# Surrogate-model predictions (not simulated directly)

Crystal, Space group, Theory, Cohesive energy with spin-orbit coupling [eV/atom]
Ta2WTi2, "Pnma, no. 62", ML-r2SCAN, 6.4